Approximate values: calculated results with some random noise added.

The table lists the approximate DFT (r2SCAN) impurity energy at the interface relative to the Si interior for As in place of Ge or Si at the interface of Si0.75Ge0.25 on Si(001) (1.69×10¹⁴ per cm²) (remark: the alloy is an ordered stand-in) as about 0.0 eV.
If approximate PBE0 is used for the C–La complex (C_{O}–La_{Al}) in alpha-Al2O3 (remark: C_O–La_Al(-2) has rearranged away from the named sites), the resulting E(-/2-) - E_VBM is about 5.8 eV.
The table lists the approximate hybrid DFT (HSE06) E_bind (neutral pair from neutral constituents, isolated defects minus complex) for the F–Si complex (F_{N}–Si_{Ga}) in GaN as 0.1 eV.
In the approximate r²SCAN+rVV10 with HSE06 band edges description of c-BN(110) covered by Li2Te(110), the valence band discontinuity ΔEv (positive if higher in Li2Te) is about 3.88 eV.
The entry for the O-doped Cu Σ27(115) grain boundary (interstitial site 1) records the approximate HSE06 (Ansatz, on a learned potential's structure, mesh ang: 32) segregation energy per point defect as -0.54 eV.
Going by approximate DFT (r2SCAN), the impurity energy at the interface relative to the Si interior for Sb_Ge or Sb_Si at the Si0.75Ge0.25/Si(110) interface (0.6×10¹⁴ per cm²) (remark: the alloy is an ordered stand-in) should be about -0.05 eV.
